Estimated by a model fitted to DFT

Ir(110) [Fm-3m]/HfC(100) [Fm-3m] interface / estimated r²SCAN+rVV10 / work of separation: 3.7 J/m²